Estimated by a model fitted to DFT

When tetragonal Ta2B(101) on face-centered cubic Rh(100) is calculated with ML-estimated r²SCAN+rVV10, the work of separation is 5.75 J/m².

We ran ML-estimated r²SCAN+rVV10 on P6/mmm BaAg5(11-21) on I4/m Nb5Te4(110) and found that its work of separation is 1.1 J/m².

When cubic MgSe(100) on orthorhombic La3TaO7(001) is calculated with ML-estimated r²SCAN+rVV10, the work of separation is 1.07 J/m².

We ran ML-estimated r²SCAN+rVV10 on trigonal La2O3(0001) on NaCl-type TbN(100) and found that its work of separation is 1.18 J/m².